Surrogate-model predictions

ferroelectric orthorhombic HfO2, Sr_Hf–In_Hf complex by ML-estimated HSE (remark: shallow levels aren't counted) → (+/0) donor level below the conduction band 5.52 eV
cubic diamond (C), O_C–F_C complex by ML-predicted HSE → pair binding energy (F_C^{-} + O_C^{0} ⇌ (F_C–O_C)^{-}, positive = bound) 5.41 eV
CuAu-I ordered InGaAs2 in P-4m2, B on Ga's site next to C on In's site, an ordered alloy by estimated HSE → pair binding energy (B_Ga^{0} + C_In^{+} ⇌ (B_Ga–C_In)^{+}, positive = bound) -0.11 eV
Si2N2O in Cmc21, Ti on Si's site next to W on Si's site by estimated HSE → pair binding energy (Ti_Si^{0} + W_Si^{+} ⇌ (Ti_Si–W_Si)^{+}, positive = bound) 0.3 eV
sapphire (Al2O3), Mg_Al–As_O complex by estimated HSE → pair binding energy (As_O^{-} + Mg_Al^{-} ⇌ (As_O–Mg_Al)^{2-}, positive = bound) -0.65 eV
zinc blende SiC, Ge_Si–Be_C complex by surrogate HSE → pair binding energy (Be_C^{-} + Ge_Si^{0} ⇌ (Be_C–Ge_Si)^{-}, positive = bound) 0.3 eV
BeO in P63mc, vanadium migration by the interstitial mechanism, wurtzite, charge +2 by ML-HSE → migration barrier 1.93 eV
rhombohedral perovskite LaAlO3, C_i–Cd_La complex by estimated HSE (remark: shallow levels aren't counted) → (3+/+) transition level above the valence band 2.54 eV
zinc blende AlAs, interstitial Ta (Ta_i) diffusion, +2 charge state by surrogate r²SCAN → migration barrier 1.91 eV
anatase TiO2, migration of the Ba_Ti–V_Ti pair, -6 charge state by surrogate r²SCAN → migration barrier 2.31 eV
wurtzite GaN in P63mc, As on N's site next to interstitial Fe by ML-predicted HSE → pair binding energy (neutral defects, positive = bound) 0.25 eV
rutile GeO2, migration of the S_O–V_O pair, +2 charge state by ML-r²SCAN → migration barrier 2.58 eV